Estimates for ideal, clean interfaces

cubic Ir (100)/cubic Cu2O (110) by ML-r2SCAN+rVV10 (remark: this method failed a lab check: work of separation) → work of separation 2.8 J/m^2
Fd-3m ZrW2(100) on Cmce Ta3I7(001) by ML-r2SCAN+rVV10 (remark: this method failed a lab check: work of separation) → work of separation 1.06 J/m^2
cubic Cu (110)/tetragonal MoSi2 (001) by ML-r2SCAN+rVV10 → work of separation 3.24 J/m^2
P63/mmc TaS2(0001) on P-6m2 WC(10-11) by ML-r2SCAN+rVV10 → work of separation 2.08 J/m^2
Al(001) on MgWO4(−111) (wolframite structure) by ML-r2SCAN+rVV10 (remark: this method failed a lab check: a work of adhesion's change between two substrates) → work of separation 1.26 J/m^2
Immm V3B4(110) on Pm-3m ZrRu(100) by ML-r2SCAN+rVV10 → work of separation 4.51 J/m^2
I4/mmm Gd2BiO2(001) on P63/mmc ZrNi3(10-10) by ML-r2SCAN+rVV10 → work of separation 2.88 J/m^2
cubic ThO2 (111)/orthorhombic As2SO6 (001) by ML-r2SCAN+rVV10 → work of separation 0.54 J/m^2
cubic SmRh (111)/cubic PdAs2 (111) by ML-r2SCAN+rVV10 → work of separation 3.3 J/m^2
R-3c LaCuO3(01-12) on Pa-3 PtAs2(100) by ML-r2SCAN+rVV10 (remark: this method failed a lab check: work of separation) → work of separation 2.19 J/m^2
tetragonal Nb3B2 (100)/tetragonal SnO2 (110) by ML-r2SCAN+rVV10 (remark: this method failed a lab check: work of separation) → work of separation 3.2 J/m^2
orthorhombic Ga (100)/hexagonal Li3As (10-10) by ML-r2SCAN+rVV10 (remark: this method failed a lab check: work of separation) → work of separation 0.94 J/m^2
P63/mmc V2GaC(0001) on Cmcm Pd3S(001) by ML-r2SCAN+rVV10 → work of separation 4.06 J/m^2
I-4 Ni3P(101) on P-3m1 BaMg2Bi2(0001) by ML-r2SCAN+rVV10 (remark: this method failed a lab check: work of separation) → work of separation 1.69 J/m^2
SrVO3 (110) (cubic perovskite structure)/Pd (001) interface by ML-r2SCAN+rVV10 (remark: this method has passed no lab check, and failed one on pairs that react) → work of separation 1.39 J/m^2
hexagonal Sc5Ge3 (10-10)/orthorhombic Ag2SO4 (011) by ML-r2SCAN+rVV10 (remark: this method failed a lab check: work of separation) → work of separation 2.61 J/m^2
hexagonal TaGe2 (10-10)/cubic Cu (100) by ML-r2SCAN+rVV10 → work of separation 2.73 J/m^2
MgO (110) (rock salt structure)/Sr (001) interface by ML-r2SCAN+rVV10 (remark: this method failed a lab check: a work of adhesion's change between two substrates) → work of separation 1.46 J/m^2
cubic BaNbO3 (110)/rhombohedral BaTiO3 (11-20) by ML-r2SCAN+rVV10 (remark: this method failed a lab check: work of separation) → work of separation 3.28 J/m^2
tetragonal AuI (001)/trigonal SrZn2P2 (0001) by ML-r2SCAN+rVV10 → work of separation 0.28 J/m^2
cubic InP (110)/cubic ZnTe (100) by ML-r2SCAN+rVV10 → work of separation 0.68 J/m^2
I4/mmm TiAl3(101) on I41/a SrMoO4(101) by ML-r2SCAN+rVV10 (remark: this method failed a lab check: work of separation) → work of separation 1.01 J/m^2
tetragonal CuAl2 (211)/cubic LaSe (100) by ML-r2SCAN+rVV10 → work of separation 1.49 J/m^2
orthorhombic Nb5B6 (010)/tetragonal Ni3P (110) by ML-r2SCAN+rVV10 → work of separation 4.15 J/m^2
Pm-3m LaPb3(110) on C2/c Cu6Sn5(100) by ML-r2SCAN+rVV10 → work of separation 1.57 J/m^2
orthorhombic CaTi2O4 (010)/cubic LaSe (100) by ML-r2SCAN+rVV10 → work of separation 1.28 J/m^2
tetragonal BPO4 (100)/hexagonal BeO (10-10) by ML-r2SCAN+rVV10 → work of separation 0.44 J/m^2
hexagonal NiSb (10-10)/cubic VRh3 (110) by ML-r2SCAN+rVV10 → work of separation 4.25 J/m^2
P-6m2 MoP(0001) on P4/mmm FePt(001) by ML-r2SCAN+rVV10 → work of separation 5.53 J/m^2
P42/mnm CrO2(100) on P-62m NaO(10-10) by ML-r2SCAN+rVV10 (remark: this method failed a lab check: work of separation) → work of separation 1.79 J/m^2
P42/mnm ZnF2(110) on Fm-3m Ar(111) by ML-r2SCAN+rVV10 → work of separation 0.15 J/m^2
tetragonal WSi2 (110)/cubic CoS2 (100) by ML-r2SCAN+rVV10 → work of separation 2.1 J/m^2